Neural-network predictions for real and hypothetical materials (not simulated directly):

interface of AlSb<sub>0.625</sub>As<sub>0.375</sub> with GaP<sub>0.1875</sub>As<sub>0.8125</sub>, pseudomorphic on In<sub>0.375</sub>Ga<sub>0.625</sub>P(001); ML-HSE06 with spin–orbit coupling (remark: this method failed a lab check); VBO (first layer relative to the second layer): 0.51 eV
interface of Ge<sub>0.1875</sub>Si<sub>0.8125</sub> with Ge<sub>0.71875</sub>Si<sub>0.28125</sub>, pseudomorphic on InP(001); ML-HSE06 with spin–orbit coupling (remark: this method failed a lab check); VBO (first layer relative to the second layer): -0.26 eV
interface of GaSb<sub>0.5625</sub>As<sub>0.4375</sub> with AlSb<sub>0.3125</sub>As<sub>0.6875</sub>, pseudomorphic on InP(110); ML-HSE06 with spin–orbit coupling (remark: this method failed a lab check); VBO (first layer relative to the second layer): 0.61 eV
interface of Ga<sub>0.3125</sub>Al<sub>0.6875</sub>N with Mg<sub>0.375</sub>Cd<sub>0.25</sub>Zn<sub>0.375</sub>O, pseudomorphic on GaN(0001); ML-HSE06 with spin–orbit coupling (remark: this method failed a lab check); VBO (first layer relative to the second layer): -0.22 eV
In0.125Ga0.875As0.625Sb0.375/In0.125Al0.875As0.4375Sb0.5625 on InP(001); ML-HSE06 with spin–orbit coupling (remark: this method failed a lab check); VBO (first layer relative to the second layer): 0.24 eV
interface of In<sub>0.25</sub>Ga<sub>0.75</sub>As<sub>0.6875</sub>Sb<sub>0.3125</sub> with Ga<sub>0.1875</sub>Al<sub>0.8125</sub>Sb, pseudomorphic on GaSb(001); ML-HSE06 with spin–orbit coupling (remark: this method failed a lab check); VBO (first layer relative to the second layer): 0.16 eV
interface of In<sub>0.25</sub>Al<sub>0.4375</sub>Ga<sub>0.3125</sub>N with In<sub>0.1875</sub>Al<sub>0.375</sub>Ga<sub>0.4375</sub>N, pseudomorphic on Al<sub>0.5625</sub>Ga<sub>0.4375</sub>N(0001); ML-HSE06 with spin–orbit coupling (remark: this method failed a lab check); VBO (first layer relative to the second layer): 0.04 eV
interface of cadmium sulfide with Cd<sub>0.8125</sub>Zn<sub>0.1875</sub>S, pseudomorphic on GaAs(001); ML-HSE06 with spin–orbit coupling (remark: this method failed a lab check); VBO (first layer relative to the second layer): 0.03 eV
In0.6875Ga0.3125As/In0.625Al0.25Ga0.125As on InAs(110); ML-HSE06 with spin–orbit coupling (remark: this method failed a lab check); VBO (first layer relative to the second layer): 0.11 eV
Si0.875Sn0.125/Al0.9375Ga0.0625As0.6875Sb0.3125 on GaAs0.75P0.25(001); ML-HSE06 with spin–orbit coupling (remark: this method failed a lab check); VBO (first layer relative to the second layer): 0.01 eV
interface of Ga<sub>0.25</sub>In<sub>0.75</sub>As with MgTe<sub>0.5625</sub>S<sub>0.4375</sub>, pseudomorphic on AlSb(001); ML-HSE06 with spin–orbit coupling (remark: this method failed a lab check); VBO (first layer relative to the second layer): 1.01 eV
interface of InAs<sub>0.75</sub>P<sub>0.0625</sub>Sb<sub>0.1875</sub> with Mg<sub>0.75</sub>Zn<sub>0.25</sub>Se, pseudomorphic on InP(001); ML-HSE06 with spin–orbit coupling (remark: this method failed a lab check); VBO (first layer relative to the second layer): 1.90 eV
interface of gallium antimonide with In<sub>0.0625</sub>Al<sub>0.9375</sub>As<sub>0.0625</sub>Sb<sub>0.9375</sub>, pseudomorphic on InP(001); ML-HSE06 with spin–orbit coupling (remark: this method failed a lab check); VBO (first layer relative to the second layer): 0.46 eV
interface of indium arsenide with In<sub>0.5</sub>Al<sub>0.4375</sub>Ga<sub>0.0625</sub>As<sub>0.875</sub>Sb<sub>0.125</sub>, pseudomorphic on InP(110); ML-HSE06 with spin–orbit coupling (remark: this method failed a lab check); VBO (first layer relative to the second layer): 0.21 eV
interface of Cd<sub>0.625</sub>Mg<sub>0.375</sub>S<sub>0.1875</sub>Se<sub>0.8125</sub> with In<sub>0.25</sub>Al<sub>0.75</sub>As<sub>0.4375</sub>Sb<sub>0.5625</sub>, pseudomorphic on GaSb(001); ML-HSE06 with spin–orbit coupling (remark: this method failed a lab check); VBO (first layer relative to the second layer): -1.38 eV
interface of In<sub>0.4375</sub>Al<sub>0.5625</sub>As<sub>0.875</sub>P<sub>0.125</sub> with InSb<sub>0.125</sub>P<sub>0.875</sub>, pseudomorphic on InP(110); ML-HSE06 with spin–orbit coupling (remark: this method failed a lab check); VBO (first layer relative to the second layer): -0.22 eV